A fitted model's guesses for possibly hypothetical materials

## Fe3ScY2Si6 (P-4)
ML-r²SCAN results
E_f: -0.5 eV per atom

## Rb4CdBr6 (R-3c)
ML-r2SCAN+U+rVV10 and HSE06 results
total (electronic + ionic) dielectric constant: 6.0

## 49.3Ta2O5-44.8SiO2-6SrO glass (mol%)
ML-r2SCAN with HSE06's shift results
remark: a learned potential made the glass; this method failed a lab check
estimated band gap energy by the Tauc method: 4.9 eV

## junction between Zn0.5Cd0.5S0.1875Se0.5625Te0.25 and InxAl1−xP (x = 0.6875), strained to GaAs (001)
ML-HSE06 + SOC results
remark: this method failed a lab check
conduction band discontinuity ΔEc (positive if higher in the second layer): 0.5 eV

## ordered K14Hg0.5Zn3.5P7 (R-3)
ML-DD-RSH-CAM with r2SCAN's spin-orbit coupling results
estimated bandgap energy: 2.1 eV

## interface between Au(111) and Hf-terminated orthorhombic perovskite-type SrHfO3(010)
ML-r2SCAN+rVV10 results
remark: this method failed a lab check
interface separation energy: 1.0 J m-2

## InAl7N8 (Cm)
ML-r2SCANh results
total (electronic + ionic) dielectric constant: 8

## Bi2TiCaSrO7 (P1)
ML-r2SCAN+rVV10 results
remark: without LO-TO splitting
ω_max(Γ): 755 1/cm

## GaAs/AlAs0.0625Sb0.9375 on In0.75Al0.25As(001)
ML-HSE06 + SOC results
remark: this method failed a lab check
valence band discontinuity ΔEv (positive if higher in the first layer): 0.0 eV

## UCu2Ba2Se5 (C2/m)
ML-HSE results
estimated bandgap energy: 1.5 eV

## Pb2UVO6 (R3)
ML-r2SCAN+U results
electron band mass: 8 m_0

## junction between InxGa1−xAs (x = 0.8125) and GaAs, strained to Si0.5Ge0.5 (001)
ML-HSE06 + SOC results
remark: this method failed a lab check
valence band discontinuity ΔEv (positive if higher in the first layer): 0.3 eV

## ScAl3(100) [Pm-3m] deposited on SrCaSi(100) [Pnma]
ML-r2SCAN+rVV10 results
remark: this method failed a lab check
work of separation per unit area: 1.1 J m-2

## NiSb2 on a ZnS(110) substrate
ML-r²SCAN results
interface energy E_int: 1.0 J m-2

## Ca2Ge5N8 (Cc), neutral point defect V(N), N-rich
ML-r²SCAN results
defect formation energy: 2.0 eV

## CoZn on amorphous ZrO2 with 4.5 O/nm² between them
ML-r²SCAN results
remark: a learned potential made the glass; this method failed a lab check
Φm,eff: 4.5 eV

## As17Sb18S65 glass
an ML model of a learned potential results
density (d): 3.4 g/cm3

## CrGa35N36 (Cm), temperature: 300
ML-r²SCAN results
isotope-pure κph at room temperature, averaged over directions (BTE, r2SCAN): 88 W m⁻¹ K⁻¹

## AlScGeTe (P-3m1)
ML-r2SCAN+rVV10 results
compression modulus: 40 GPa

## V3RuAs6 (P-1)
ML-r²SCAN results
plasma energy ħω_p: 1.6 eV

## Mg2CaP2 (P-3m1)
ML-r2SCAN and r2SCAN+rVV10 results
high-frequency dielectric constant: 7.1

## SrScGaIr2 (C2/m), (100) surface
ML-r²SCAN results
work function: 2.9 eV

## WC(10-10) [P-6m2] deposited on Al4C3(0001) [R-3m]
ML-r2SCAN+rVV10 results
remark: this method failed a lab check
work of separation per unit area: 1.6 J m-2

## ordered AlSb0.25As0.75 (P-43m), point defect Sn(Al)
ML-HSE results
remark: further charges may be stable
(0/−) defect level above the top of the valence band: 1.6 eV

## junction between In0.25Ga0.75As0.0625Sb0.9375 and AlP, strained to InP (001)
ML-HSE06 + SOC results
remark: this method failed a lab check
conduction band discontinuity ΔEc (positive if higher in the second layer): -0.4 eV

## amorphous Sb90La10 oxide
ML-HSE results
remark: a learned potential made the glass
estimated band gap including tail states: 3.5 eV

## GaZn2KSe4 (I-42m)
ML-HSE results
estimated bandgap energy: 2.4 eV

## Pm-3m TiTc(100) on Fd-3m Si(111)
ML-r2SCAN+rVV10 with HSE06 band edges results
remark: this method failed a lab check
Schottky barrier to the conduction band: 0.4 eV

## AgAsSe3 (1 1 0) surface (I4/mmm)
ML-r2SCAN+rVV10 results
surface formation energy: 0.3 J m-2

## Mg2Y7NaSi6Ge4 (11-20) surface (R3m)
ML-r²SCAN results
surface formation energy: 1.2 J m-2

## junction between β-(AlxIn1−x)2O3 (x = 0.75) and β-(AlxGa1−x)2O3 (x = 0.25), strained to β-Al0.5In0.5GaO3 (001)
an ML model of a dielectric-dependent hybrid + SOC results
remark: this method failed a lab check
valence band discontinuity ΔEv (positive if higher in the first layer): -0.4 eV

## MnCaO2 (Pmmn)
ML-r2SCAN+U results
effective hole mass: 4 m_0